* monoclinic Cu2SiSe3 in Cc: ML-r²SCAN+rVV10 hole effective mass m_p* 0.68 m₀
* tetragonal CdLiCsGeP4 in I-4: ML-r²SCAN+rVV10 hole effective mass m_p* 1.05 m₀
* monoclinic Mg6Ti3Si24RhN41 in C2: ML-DFT-r2SCAN hole effective mass m_p* 6.2 m₀
* trigonal Si5O25As6 in P-31c: ML-DFT-r2SCAN hole effective mass m_p* 7.0 m₀
* Rb2KAlF6 in I4/m: ML-DFT-r2SCAN hole effective mass m_p* 15.6 m₀
* rhombohedral Fe2Zn4Se2S4O25 in R-3: ML-DFT-r2SCAN hole effective mass m_p* 8.9 m₀
* SrBiVO5 in P1: ML-r²SCAN+rVV10 hole effective mass m_p* 3.01 m₀
* rhombohedral NpScLi2O6 in R3: ML-DFT-r2SCAN hole effective mass m_p* 3.6 m₀